{"formula": "amorphous As21Sb11Te68", "xc": "an ML model of a learned potential", "density [g/cm³]": 5.75}
{"formula": "SrGe2P2", "sg": "P42mc, tetragonal", "case": "Se incorporated on the P sublattice", "xc": "ML-r²SCAN with HSE06 band edges", "remark": "further charges may be stable", "transition level above valence band (+1/0) [eV]": 1.15}
{"formula": "ZrTiAl3V2O12", "sg": "P212121, orthorhombic", "xc": "ML-r²SCAN+U", "shear modulus [GPa]": 105}
{"formula": "AgAlW2O8", "sg": "P2/c, monoclinic", "xc": "ML-r2SCAN meta-GGA", "bulk modulus [GPa]": 126}